Machine-learning estimates, not calculations

A defect pair of Cd incorporated on the Al sublattice and Ti incorporated on the Al sublattice in alpha-Al2O3 in No. 167 was studied in surrogate HSE06, where its Eb (positive = bound) for neutral pair from neutral constituents equals 3.72 eV. Within ML-estimated HSE06, Ge on Ga's site next to W on Ga's site in zinc-blende GaAs in F-43m is found to have an Eb (positive = bound) for neutral pair from neutral constituents of 0.35 eV. A defect pair of Mg incorporated on the Si sublattice and H in an interstitial position in 3C-SiC in No. 216 was studied in ML-HSE06, where its Eb (positive = bound) for neutral pair from neutral constituents equals 3.49 eV. A defect pair of Ge incorporated on the Ga sublattice and Te incorporated on the As sublattice in CuAu-type InGaAs2 (an ordered alloy) was studied in surrogate HSE06, where its Eb (positive = bound) for Ge_Ga¹⁺ + Te_As¹⁺ -> (Ge_Ga–Te_As)²⁺ equals -0.47 eV.